| Compound | Space group | Case | Functional | Swap energy ΔE_swap for two nearby atoms [eV] |
|---|---|---|---|---|
| YPtLa | F-43m, No. 216 | La–Y antisite pair, charge: 0 | ML-r²SCAN | -0.10 |
| RePOCl8 | Pnma, No. 62 | Re–Cl antisite pair, charge: 0 | ML-r²SCAN | 5.32 |